Estimates for ideal, clean interfaces

Crystal & Functional & Remark & Work of separation W$_{sep}$ [J/m^2] \\
\hline
Au (001) on YF$_3$ (010) & estimated r2SCAN+rVV10 & this method failed a lab check: a work of adhesion's change between two substrates & 0.39 \\